Estimated by a model fitted to DFT

## c-indium oxide, O–O complex (O_i–O_In)
ML-predicted HSE06 results
binding energy (isolated defects minus complex) for O_In⁻¹ + O_i⁰ -> (O_In-O_i)⁻¹: 2.18 eV

## diamond cubic Si (space group Fd-3m), Re on Si's site next to S on Si's site
estimated HSE06 results
binding energy (isolated defects minus complex) for Re_Si⁺² + S_Si⁺¹ -> (Re_Si-S_Si)⁺³: 0.98 eV

## zinc-blende Si0.5Ge0.5 (space group F-43m, #216), C–Be complex (C_i–Be_i), atomically ordered alloy
estimated HSE06 results
binding energy (isolated defects minus complex) for Be_i⁰ + C_i⁰ -> (Be_i-C_i)⁰: 1.83 eV

## monoclinic zirconia (space group P21/c, #14), Cu–Nb complex (Cu_i–Nb_Zr)
surrogate HSE06 results
binding energy (isolated defects minus complex) for Nb_Zr⁻¹ + Cu_i⁻¹ -> (Nb_Zr-Cu_i)⁻²: 0.15 eV

## wurtzite BeO (space group P63mc), Hf on Be's site next to N on O's site
ML-predicted HSE06 results
binding energy (isolated defects minus complex) for neutral defects: 5.42 eV

## monoclinic hafnium oxide, O–vacancy complex (O_i–V_Hf)
surrogate HSE06 results
binding energy (isolated defects minus complex) for V_Hf⁻⁴ + O_i⁻² -> (V_Hf-O_i)⁻⁶: -0.61 eV

## β-Si3N4 (space group P63/m), Nb on Si's site next to interstitial Li
estimated HSE06 results
binding energy (isolated defects minus complex) for Nb_Si⁻¹ + Li_i⁺¹ -> (Nb_Si-Li_i)⁰: 1.34 eV

## 2H-aluminum nitride, Si–P complex (Si_N–P_Al)
surrogate HSE06 results
binding energy (isolated defects minus complex) for P_Al⁺² + Si_N⁺¹ -> (P_Al-Si_N)⁺³: 0.1 eV

## wurtzite zinc oxide (space group P63mc, #186), vacancy–Ca complex (V_Zn–Ca_Zn)
ML-HSE06 results
binding energy (isolated defects minus complex) for Fermi energy at mid-gap: 0.24 eV

## beta-gallium oxide, Te–Hf complex (Te_O–Hf_Ga)
ML-HSE06 results
binding energy (isolated defects minus complex) for Fermi energy at mid-gap: -0.25 eV

## diamond-cubic germanium, O–Al complex (O_Ge–Al_Ge)
ML-predicted HSE06 results
binding energy (isolated defects minus complex) for Al_Ge⁻¹ + O_Ge⁰ -> (Al_Ge-O_Ge)⁻¹: 1.26 eV

## rutile tin dioxide, Zn–Li complex (Zn_Sn–Li_Sn)
estimated HSE06 results
binding energy (isolated defects minus complex) for Li_Sn⁻¹ + Zn_Sn⁰ -> (Li_Sn-Zn_Sn)⁻¹: 1.71 eV

## antiferrodistortive strontium titanate, Cl–P complex (Cl_i–P_O)
ML-predicted HSE06 results
binding energy (isolated defects minus complex) for Fermi energy at the conduction band edge: 0.12 eV

## 4H-silicon carbide, Si–Ni complex (Si_C–Ni_Si)
estimated HSE06 results
binding energy (isolated defects minus complex) for neutral defects: 1.48 eV

## wurtzite gallium nitride (space group P63mc, #186), Fe–F complex (Fe_i–F_N)
ML-predicted HSE06 results
binding energy (isolated defects minus complex) for Fermi energy at the conduction band edge: 0.89 eV

## theta-Al2O3 (space group C2/m), Mg on Al's site next to interstitial Cu
surrogate HSE06 results
binding energy (isolated defects minus complex) for Mg_Al⁻¹ + Cu_i⁺¹ -> (Mg_Al-Cu_i)⁰: 0.82 eV